Estimates, from a fitted model

Table. ML-estimated work function [eV].
La2Ag2Bi4Se3S7 = 5.09
CeSi3 = 3.95
Y2SiS = 3.60
Pt0.05Pd0.95 = 5.37
Li11S4Br3 = 4.22
GePt2 = 5.10
La1.04Sr1.96Mn2O7 = 4.18
BaO6 (barium ozonide) = 4.87
TlBi0.33Sb0.67Te2 (R-3m) = 4.76
Mn2Si = 4.22
NiC3 = 4.90
YBiTeS2 = 5.09
NaAl (Fd-3m) = 2.98
LiVSb = 3.64
LiPS2 = 4.87
LaV2.76As0.24O9 = 5.46
Re3Si7 = 4.74
Sr0.92Gd0.08Hf6 = 3.08
Ru0.62Co0.38 = 5.01
BiSeI2Br3 = 5.15
NaRu2Ba2 = 2.33
Si0.95Se0.95S0.05 = 5.12
AgBi(PO3)2 = 5.27
Y0.75Ce0.25 = 3.07
MoSe1.25S0.75 = 5.09
Na2Zn3Pd3N2O12 = 5.27
CaZnSi = 3.56
TbCsSe2 = 4.07
Zn2O = 4.63
Rb2In4Te4Se3 = 4.49
Ag2AsSe2 = 5.17
PdNiO2 = 5.28